Approximate values from a learned model

compound & space group & case & theory & remark & result \\
\hline
amorphous Si71Hf25B4 oxide & - & - & ML-r2SCAN with HSE06's shift & a learned potential made the glass; this method failed a lab check & estimated Tauc gap 6.34 eV \\
Sc$_5$MoN$_6$ & No. 12 & - & ML-GGA-PBEsol & - & energy of formation -1.85 eV per atom \\
Au3Cu on F-terminated diamond(001) & - & - & ML-r2SCAN with HSE06 band edges & this method failed a lab check & electron barrier 1.70 eV \\
Ca$_{0.42}$Al$_{0.43}$Si$_{0.15}$O$_{1.365}$ glass & - & - & ML-r2SCAN+rVV10 & a learned potential made the glass & density 2.89 g/cm³ \\
YNb$_3$N$_6$ & No. 11 & - & ML-r²SCAN & - & estimated band gap 0.67 eV \\
K6Co3Sb3Te2Se4 & P21 & - & ML-r²SCAN & - & mean electron mass 3.3 electron masses \\
amorphous Pb33Sb14Ga33Te20 & - & - & ML-r2SCAN with HSE06's shift & a learned potential made the glass; this method failed a lab check & estimated Tauc gap 0.51 eV \\
TaTe4 & P-6m2 & - & ML-r²SCAN & - & estimated band gap 0.00 eV \\
Pb$_3$Zr deposited on a-ZrO$_2$ & - & - & ML-r²SCAN & a learned potential made the glass; this method failed a lab check & effective work function 3.83 eV \\
Sc$_3$Ge$_2$ & No. 14 & neutral Ge vacancy, germanium-rich environment & ML-r²SCAN & - & defect formation energy 3.08 eV \\
InGa$_3$N$_4$ & No. 8 & N-on-Ga antisite & ML-r2SCAN with HSE06 band edges & further charges may be stable & transition level above valence band (+1/0) 1.45 eV \\
La$_3$AgSiSe$_7$ & No. 173 & - & ML-r²SCAN & - & bulk modulus 56 GPa \\